Please note that all values here are machine-learned estimates of the indicated method's results, not actual calculations or measurements. Some random noise has been added.

As for a substitutional N atom located at the Si(001)/BaSi6 boundary (remark: an idealized interface), the bulk-to-interface transfer energy (dopant energy at the best interface site minus that in the semiconductor) with ML-r2SCAN comes out at -2.67 eV.
Evaluating the energy of segregation (dopant at the optimal interface site minus dopant in the semiconductor) for Mo3Si on Ge(110) with one H atom in an interstitial position at the interface (remark: an idealized interface) with ML-r2SCAN gives -1.05 eV.
The short answer is that the ML-r2SCAN interface segregation energy for an interstitial vanadium atom at the interface that SiGe(110) forms with TiSi2 (C54) (remark: an idealized interface) is -1.9 eV.
The predicted segregation energy (dopant energy at the best interface site minus that inside the semiconductor) for In on a host lattice site at the RhSi (FeSi type)/Si(110) interface (remark: an idealized interface), using ML-r2SCAN, is about -1.1 eV.
We consider the Te_Si substitutional defect placed at the Ti3Au (relaxed from COD 1510314)-on-Si(001) interface (remark: an idealized interface), for which the ML-r2SCAN segregation energy (dopant energy at the best interface site minus that inside the semiconductor) is -2.0 eV.
ML-r2SCAN best-site segregation energy (interface minus semiconductor interior) for the Fe/Ge(110) heterointerface hosting the Au interstitial (remark: an idealized interface): -2.47 eV.
Question: For Zn on a host lattice site at the TaRu/Si(111) interface (remark: an idealized interface), what is the segregation energy (energy change on moving the dopant from inside the semiconductor to its most stable interface site) in ML-r2SCAN? Answer: about -1.9 eV.
Turning to the Si-on-Ge substitution located at the Ge(110)/V3Ge boundary (remark: an idealized interface), the ML-r2SCAN segregation energy amounts to -0.6 eV.
